Machine-learning estimates, not calculations

β-Ga2O3, Be on the Ga sublattice as a nearest neighbour of substitutional Mo on the Ga site by estimated HSE06 -> fixed-charge binding energy (q = +1) 0.97 eV
zinc-blende GaAs, interstitial Cu atom and the C-on-Ga substitution on neighbouring sites by surrogate HSE06 -> binding energy (positive if they attract) (C_Ga(+1) + Cu_i(+1) → C_Ga–Cu_i(+2)) 0.07 eV
SiGe, ordered as zinc blende (the real alloy is random), B_Ge-Na_i pair by ML-predicted HSE06 -> binding energy (positive if they attract) (between neutral defects) 1.38 eV
InGaZnO4 (space group P2/m), Ag on Zn's site next to a vacancy of O, an ordered alloy by estimated HSE06 -> association energy for Ag_Zn(-1) + v_O(0) → Ag_Zn–v_O(-1) 0.82 eV
α-quartz SiO2, As on the O site paired with Mg on the Si site by ML-estimated HSE06 -> reaction energy gain for As_O(0) + Mg_Si(-1) → As_O–Mg_Si(-1) 3.33 eV
sinoite (Si2N2O), Na atom at an interstitial site beside As replacing an O atom by surrogate HSE06 -> complex binding energy, As_O(0) + Na_i(+1) → As_O–Na_i(+1) 0.39 eV
monoclinic HfO2, interstitial H next to Li on the Hf sublattice by ML-estimated HSE06 -> Fermi-level-dependent binding energy at mid-gap 1.64 eV
CuAu-type InGaAs2, single Sb atom replacing Ga immediately neighbouring C at a site normally held by As, an ordered alloy by ML-predicted HSE06 -> stabilization energy of the pair in C_As(-1) + Sb_Ga(+2) → C_As–Sb_Ga(+1) 0.77 eV
c-BAs, first-neighbour pair formed by a single H interstitial and the Cl-on-As substitution by ML-predicted HSE06 -> pair binding energy at total charge +1 1.97 eV
zinc-blende ZnTe, first-neighbour pair formed by a single In atom replacing Zn and the P_Te substitutional defect by surrogate HSE06 -> binding energy of the complex formed via In_Zn(+1) + P_Te(-1) → In_Zn–P_Te(0) 0.59 eV
theta-Al2O3, Hf-on-Al substitution directly beside W occupying one Al site by ML-predicted HSE06 -> complex binding energy, Hf_Al(+1) + W_Al(+2) → Hf_Al–W_Al(+3) -0.85 eV
A-type La2O3, complex of a B atom occupying a La site and an extra, interstitial H atom by ML-HSE06 -> binding energy (attraction positive) for B_La(+2) + H_i(+1) → B_La–H_i(+3) 0.67 eV
3C-SiC, Nb_Si-V_Si complex by ML-HSE06 -> energy released by the reaction Nb_Si(+1) + v_Si(-1) → Nb_Si–v_Si(0) 1.21 eV
rutile TiO2, interstitial Cr beside a Na atom occupying a Ti site by estimated HSE06 -> binding energy (attraction positive) for Na_Ti(-3) + Cr_i(+2) → Na_Ti–Cr_i(-1) 0.65 eV
diamond cubic Si, nearest-neighbour configuration of Pd at a site normally held by Si and a single Se atom replacing Si by ML-predicted HSE06 -> stabilization energy of the pair in Pd_Si(0) + Se_Si(+1) → Pd_Si–Se_Si(+1) 1.34 eV
wurtzite GaN (space group P63mc), O substituting for N paired with a Se_N substitution by ML-HSE06 -> binding energy of the neutral pair -0.29 eV
β-Si3N4 (space group P63/m), C on N's site next to Ga on Si's site by estimated HSE06 -> binding energy (positive if they attract) (C_N(+1) + Ga_Si(-1) → C_N–Ga_Si(0)) 0.89 eV
bixbyite In2O3, Nb at an In site beside substitutional Al on the In sublattice by ML-estimated HSE06 -> binding energy at E_F = mid-gap 0.11 eV
rhombohedral LaAlO3 (space group R-3c), one As atom in place of a host O atom directly beside a single Ga atom replacing O by surrogate HSE06 -> neutral-state association energy 2.09 eV
hexagonal BN, complex of one Cr atom in an interstitial position and the Li_i defect at nearest-neighbour separation by estimated HSE06 -> binding energy (positive if they attract) (Fermi level at the conduction band's bottom) 1.55 eV
CaF2 (space group Fm-3m), single Nb atom replacing Ca immediately neighbouring Si substituting for Ca by surrogate HSE06 -> pair binding energy (Nb_Ca(+1) + Si_Ca(+2) → Nb_Ca–Si_Ca(+3)) 0.09 eV
zinc-blende GaSb (space group F-43m), La on Ga's site next to interstitial Cu by estimated HSE06 -> association energy for La_Ga(0) + Cu_i(+1) → La_Ga–Cu_i(+1) 0.14 eV
cubic InP (space group F-43m), F_P-K_i complex by ML-estimated HSE06 -> binding energy of the complex formed via F_P(0) + K_i(+1) + e⁻ → F_P–K_i(0) 0.54 eV
monoclinic ZrO2, Ca on Zr's site next to Re on Zr's site by surrogate HSE06 -> binding energy (positive if they attract) (between neutral defects) 4.98 eV
Hf0.5Zr0.5O2 in hafnia's polar orthorhombic form, with Hf and Zr in alternate (001) planes, O interstitial beside a Li interstitial by estimated HSE06 -> binding energy (positive if they attract) (between neutral defects) 2.86 eV
2H-WSe2, substitutional Cl on the Se site in the first coordination shell of a single Zr atom replacing W by ML-predicted HSE06 -> energy released by the reaction Cl_Se(+1) + Zr_W(-2) → Cl_Se–Zr_W(-1) 1.41 eV
zinc-blende ZnS, Nb atom occupying a Zn site next to O substituting for S by estimated HSE06 -> binding energy (positive if they attract) (Fermi level at the valence band's top) 0.23 eV
C-type Y2O3, S replacing an O atom paired with Si substituting for O by ML-HSE06 -> binding energy for S_O(0) + Si_O(+4) → S_O–Si_O(+4) 1.3 eV
zinc-blende GaP (space group F-43m), substitutional Cl on the P site directly beside N on the P sublattice by ML-predicted HSE06 -> binding energy (positive if they attract) (Cl_P(+2) + N_P(0) → Cl_P–N_P(+2)) 0.14 eV
2H-WS2 (space group P63/mmc), complex of a C_i interstitial and a Li atom at an interstitial site by surrogate HSE06 -> complex binding energy with E_F at the valence band's top -0.53 eV
B4 ZnO, S_O-N_i pair by estimated HSE06 -> binding energy (positive if they attract) (Fermi level at the valence band's top) 0.52 eV
zinc-blende AlAs (space group F-43m), S on As's site next to interstitial vanadium (V, which isn't a vacancy) by surrogate HSE06 -> binding energy Eb for S_As (q = +1) + vanadium_i (q = 0) + e⁻ → (S_As–vanadium_i) (q = 0) (energy released on pairing) 0.57 eV